Cu₂RuY₃ [P4/mmm] by ML-r²SCAN → figure of merit ρλ along the optimal transport axis 11.8 ×10⁻¹⁶ Ω m²
PtNi₃La₂As₄ [P4̄m2] by ML-r²SCAN → figure of merit ρλ along the optimal transport axis 16.8 ×10⁻¹⁶ Ω m²
O₂Pt₅Ge₄ [Cmce] by ML-r²SCAN → figure of merit ρλ along the optimal transport axis 18.9 ×10⁻¹⁶ Ω m²
Au2NiP [P21/m] by ML-r²SCAN → figure of merit ρλ along the optimal transport axis 11.9 ×10⁻¹⁶ Ω m²
CaPd2Ge [R-3m] by ML-r²SCAN → figure of merit ρλ along the optimal transport axis 8.1 ×10⁻¹⁶ Ω m²
Cd₂NbTi₃ [P4/mmm] by ML-r²SCAN → figure of merit ρλ along the optimal transport axis 14.0 ×10⁻¹⁶ Ω m²
MgIn2Ge [P4/mmm] by ML-r²SCAN → figure of merit ρλ along the optimal transport axis 7.7 ×10⁻¹⁶ Ω m²
Ga₅Pt₆Mn [Cmmm] by ML-r²SCAN → figure of merit ρλ along the optimal transport axis 10.4 ×10⁻¹⁶ Ω m²
Ti₅Zr₅Sb₆H₂ [P4̄] by ML-r²SCAN → figure of merit ρλ along the optimal transport axis 25.7 ×10⁻¹⁶ Ω m²
ZnCuPd₃ [Cmcm] by ML-r²SCAN → figure of merit ρλ along the optimal transport axis 11.4 ×10⁻¹⁶ Ω m²
AgMgLiSb₂ [I4̄m2] by ML-r2SCAN+rVV10 → figure of merit ρλ along the optimal transport axis 24.0 ×10⁻¹⁶ Ω m²
Mg₇Sc [I4/mmm] by ML-r²SCAN → figure of merit ρλ along the optimal transport axis 12.8 ×10⁻¹⁶ Ω m²
AgHfCa [R3m] by ML-r²SCAN → figure of merit ρλ along the optimal transport axis 17.5 ×10⁻¹⁶ Ω m²
Fe₄RhLa [Cmmm] by ML-r²SCAN → figure of merit ρλ along the optimal transport axis 13.3 ×10⁻¹⁶ Ω m²
Zr₂ScRa₃O₉ [P3̄m1] by ML-r²SCAN → figure of merit ρλ along the optimal transport axis 42.7 ×10⁻¹⁶ Ω m²
Zr5HgAl4 [P4/mmm] by ML-r²SCAN → figure of merit ρλ along the optimal transport axis 9.9 ×10⁻¹⁶ Ω m²
AlNi₁₄Ge [P4/mmm] by ML-r²SCAN → figure of merit ρλ along the optimal transport axis 9.5 ×10⁻¹⁶ Ω m²
FeGa₂₄Yb₃Ba [R3̄m] by ML-r²SCAN → figure of merit ρλ along the optimal transport axis 20.8 ×10⁻¹⁶ Ω m²
InPd₆Sc₅ [Immm] by ML-r²SCAN → figure of merit ρλ along the optimal transport axis 11.5 ×10⁻¹⁶ Ω m²
Co₆Ga₂AlTi₉ [Pca2₁] by ML-r²SCAN → figure of merit ρλ along the optimal transport axis 21.0 ×10⁻¹⁶ Ω m²
Ni₂AlBa₂ [C2/m] by ML-r²SCAN → figure of merit ρλ along the optimal transport axis 18.6 ×10⁻¹⁶ Ω m²
SrPtGa9 [P63/mmc] by ML-r²SCAN → figure of merit ρλ along the optimal transport axis 17.9 ×10⁻¹⁶ Ω m²
FeMn₃W₂ [R3̄m] by ML-r²SCAN → figure of merit ρλ along the optimal transport axis 16.4 ×10⁻¹⁶ Ω m²
PdFe₂Hf₈ [C2/m] by ML-r²SCAN → figure of merit ρλ along the optimal transport axis 19.5 ×10⁻¹⁶ Ω m²
Cu₃Dy₂SmSb₆ [Pnma] by ML-r²SCAN → figure of merit ρλ along the optimal transport axis 18.0 ×10⁻¹⁶ Ω m²
Rh₄NiCa₂Sb₃ [P4̄m2] by ML-r²SCAN → figure of merit ρλ along the optimal transport axis 18.0 ×10⁻¹⁶ Ω m²
PtSiAl₂ [I4̄m2] by ML-r²SCAN → figure of merit ρλ along the optimal transport axis 11.7 ×10⁻¹⁶ Ω m²
Ca6GeAl2 [P42/mnm] by ML-r²SCAN → figure of merit ρλ along the optimal transport axis 34.5 ×10⁻¹⁶ Ω m²
Al3GaCu3Sn [P-3c1] by ML-r²SCAN → figure of merit ρλ along the optimal transport axis 12.1 ×10⁻¹⁶ Ω m²
Nb5Te2Ga [I4/mcm] by ML-r²SCAN → figure of merit ρλ along the optimal transport axis 17.7 ×10⁻¹⁶ Ω m²
Rh₄Ni₂Sc₂B [I4/mmm] by ML-r²SCAN → figure of merit ρλ along the optimal transport axis 11.8 ×10⁻¹⁶ Ω m²
Au3Mo [Pmmn] by ML-r²SCAN → figure of merit ρλ along the optimal transport axis 10.2 ×10⁻¹⁶ Ω m²